## CaTlI₃ in Cmcm
ML-r2SCAN+rVV10 results
predicted SOC-corrected band gap: 3.16 eV

## Sr8In2Al in Immm
ML-r2SCAN meta-GGA results
predicted SOC-corrected band gap: 0.01 eV

## W₃Ga₂Al₂MgO₁₆ in P1̄
ML-HSE06 hybrid DFT results
predicted SOC-corrected band gap: 4.64 eV

## CrY₆O₁₂ in R3̄
ML-GW (G₀W₀@r2SCAN) results
predicted SOC-corrected band gap: 1.93 eV